Calculated results with some random noise added

approximate HSE06 run on sapphire (aluminum(III) oxide), complex of a Ca dopant on an Al site and a Mg dopant on an Al site (remark: the host may rearrange around Ca_Al–Mg_Al(+1)) finished: (1+/0) donor level above the valence band = 0.47 eV